Estimated by a model fitted to DFT

Task: estimate the estimated HSE06 result for the As_Mg-Cu_i associate in rock-salt MgO (remark: shallow levels aren't counted).
Answer: transition level (2-/0) above Ev 5.81 eV

Task: estimate the ML-estimated HSE06 result for the Co_i-H_i associate in cubic In2O3.
Answer: E_bind (neutral pair from neutral constituents, positive if bound) -0.18 eV

Q: What does surrogate HSE06 give for the Mg_Zn-P_O associate in monoclinic InGaZnO4 [P2/m, #10] (long-range-ordered alloy)?
A: The E_bind (Mg_Zn× + P_O••••• ⇌ (Mg_Zn-P_O)•••••, positive if bound) is -0.22 eV.

Q: What does ML-estimated HSE06 give for Hf on Si's site next to a vacancy of Si in diamond cubic Si [Fd-3m] (remark: shallow levels aren't counted)?
A: The acceptor level (-/0) above Ev is 0.5 eV.

Task: estimate the estimated HSE06 result for the Mn_Ge-N_Ge associate in diamond-cubic Ge [Fd-3m, #227].
Answer: E_bind (Mn_Ge′ + N_Ge′ ⇌ (Mn_Ge-N_Ge)′′, positive if bound) 0.97 eV

Q: What does estimated HSE06 give for the B_Zr-Ti_Zr associate in monoclinic ZrO2 (remark: shallow levels aren't counted)?
A: The donor level (0/+) above Ev is 0.79 eV.

Q: What does ML-HSE06 give for the C_Hf-S_O associate in baddeleyite-type HfO2?
A: The E_bind (EF at the CBM, positive if bound) is 2.11 eV.

Q: What does ML-HSE06 give for the Fe_Al-Ge_Al associate in alpha-Al2O3 [R-3c, #167]?
A: The E_bind (Fe_Al′ + Ge_Al′ ⇌ (Fe_Al-Ge_Al)′′, positive if bound) is -0.19 eV.

Task: estimate the estimated HSE06 result for Y on Si's site next to interstitial C in 4H-SiC [P63mc] (remark: shallow levels aren't counted).
Answer: transition level (+/3+) above Ev 0.16 eV

Task: estimate the ML-estimated HSE06 result for Br on N's site next to Mg on Al's site in wurtzite AlN [P63mc].
Answer: E_bind (Br_N× + Mg_Al′ ⇌ (Br_N-Mg_Al)′, positive if bound) 0.43 eV

Q: What does estimated HSE06 give for the S_O-Mn_i associate in monoclinic Ga2O3?
A: The E_bind (Fermi level at the host's own trapped hole's level, positive if bound) is -2.95 eV.

Q: What does surrogate HSE06 give for Fe on Ge's site next to a vacancy of Ge in alpha-quartz GeO2 [P3121]?
A: The E_bind (Fe_Ge′ + V_Ge′′′ ⇌ (Fe_Ge-V_Ge)′′′′, positive if bound) is -0.03 eV.